Neural-network predictions for materials that may not exist.

| crystal | symmetry | system | theory | remark | result |
|---|---|---|---|---|---|
| CuIn2GeO6 | P321 | - | ML-r²SCAN | - | high-frequency dielectric constant ε_∞ (r2SCAN) 4.54 |
| amorphous (Y2O3)0.333(SiO2)0.4(ZrO2)0.267 | - | - | ML-r²SCAN with HSE06's shift | a learned potential made the glass; this method failed a lab check | predicted optical band gap (Tauc) 5.62 eV |
| Ca3Hf on amorphous SiO2 | - | - | ML-r²SCAN | a learned potential made the glass | rigid work of separation 3.18 J/m² |
| calcium metaniobate | Pnma | - | ML-r²SCAN | - | α_V/3 at 300 K 8.9 ppm/K |
| lithium molybdate | P-3m1 | - | ML-r²SCAN+U | - | predicted energy gap 4.72 eV |
| Ca2MoO4 | Pbca | - | ML-HSE06, on the structure from r²SCAN+U | - | high-frequency dielectric constant 4.42 |
| β-Al0.25In0.5Ga1.25O3/β-Al0.25Ga1.75O3 heterojunction on β-Ga2O3(001) | - | - | an ML model of a dielectric-dependent hybrid + SOC | this method failed a lab check | band offset CBM(β-Al0.25Ga1.75O3) − CBM(β-Al0.25In0.5Ga1.25O3) 0.39 eV |
| antifluorite potassium telluride | - | O incorporated on the Te sublattice (O_{Te}), under the most favorable growth conditions for the defect | ML-r²SCAN+rVV10 with HSE06 band edges | further charges may be stable | formation energy with the Fermi level at midgap 1.32 eV |
| amorphous Sn0.61Si0.21Y0.18O1.366N0.363 | - | - | ML-r²SCAN | a learned potential made the glass | formation energy -2.06 eV/atom |
| InSe monolayer/TaSe2 | - | - | ML-r²SCAN+rVV10 | - | unrelaxed W_sep 0.24 J/m² |
| Zn4Ag4Sn2GeS12 | C2/c | - | ML-r²SCAN+rVV10 | without LO-TO splitting | highest phonon wavenumber at q = 0 (without LO–TO splitting) 391 cm^-1 |
| C8H11N3O3S | P-1 | - | ML-r²SCAN+rVV10 | - | shear modulus G 6.3 GPa |
| Er2Cu2In | P4/mbm | (100) surface plane | ML-r²SCAN | - | γ_surf 1.42 J/m² |
| Ge/Ge0.96875Sn0.03125 heterojunction on Si0.71875Ge0.28125(001) | - | - | ML-HSE06 + SOC | this method failed a lab check | band offset CBM(Ge0.96875Sn0.03125) − CBM(Ge) -0.04 eV |
| SmDyAl2O6 | P-1 | - | ML-r²SCAN | - | m_h* 2.35 m₀ |
| cubic CsCl(100) grown on orthorhombic BaCO3(001), lattice match 3 | - | - | ML-r²SCAN+rVV10 with HSE06 band edges | - | band offset VBM(CsCl) − VBM(BaCO3) -0.77 eV |
| RbBa2F5 | R3m | (11-20) surface | ML-r²SCAN+rVV10 | - | γ_surf 0.49 J/m² |
| monolayer WSSe (Se side down) on Au(110) | - | - | ML-r²SCAN+rVV10 with HSE06 band edges | this method failed a lab check | n-type barrier height 0.90 eV |
| cubic ScPt3(111) contact to tetragonal ZrO2(100), lattice match 4 | - | - | ML-r²SCAN+rVV10 with HSE06 band edges | this method failed a lab check | n-type barrier height 1.97 eV |
| ThCu2Sn2 | I4/mmm | neutral Sn vacancy (V_{Sn}), under tin-rich conditions | ML-r²SCAN | - | defect formation enthalpy ΔH_f 1.00 eV |
| amorphous Ge36As4Se50Te10 | - | - | an ML model of a learned potential | - | density 4.47 g cm⁻³ |
| Ru3Be17 | Im-3 | - | ML-r²SCAN | - | plasma frequency 2.86 eV |
| Ni(H) alloy at 700 K | - | - | ML-r²SCAN | - | ΔG_seg (bulk → GB) -0.27 eV |
| Sr9C28O6 | P-3 | (0001) surface | ML-r²SCAN | - | sulfur adsorption energy calculated with the r²SCAN functional -0.25 eV |
| ScHfSe3 | C2/m | - | ML-r²SCAN | - | predicted energy gap 0.00 eV |
| β-Al0.75In0.25GaO3/β-Al1.5In0.5O3 heterojunction on β-Al0.5Ga1.5O3(010) | - | - | an ML model of a dielectric-dependent hybrid + SOC | this method failed a lab check | band offset VBM(β-Al0.75In0.25GaO3) − VBM(β-Al1.5In0.5O3) 0.26 eV |
| cubic TaRuSb(110) grown on cubic ScF3(110) | - | - | ML-r²SCAN+rVV10 with HSE06 band edges | - | band offset VBM(TaRuSb) − VBM(ScF3) 6.16 eV |
| HfMn6Si6 | P6/mmm | (10-11) surface plane | ML-RPBE | - | N adsorption energy (RPBE) -0.75 eV |
| α-In2Se3 monolayer (tetrahedral In down)/CoSi2(111) | - | - | ML-r²SCAN+rVV10 | - | unrelaxed W_sep 0.31 J/m² |
| crystalline Ag3Re/a-Al2O3 gate stack, with 7 interfacial O atoms per nm² | - | - | ML-r²SCAN | a learned potential made the glass; this method failed a lab check | effective metal work function 5.87 eV |
| η-phase (Nb3Ni2Si) | - | - | ML-GGA-PBEsol | - | ΔE_f -0.41 eV/atom |
| amorphous (ZnO)0.46(GeO2)0.41(ZrO2)0.13 | - | - | ML-r²SCAN+rVV10 | a learned potential made the glass | formation energy -1.97 eV/atom |